Estimates for ideal, clean interfaces

We ran ML-predicted r2SCAN+rVV10 on cubic ScAuSn(110)/tetragonal Na2HgO2(110) and found that its work of separation is 1.7 J m-2.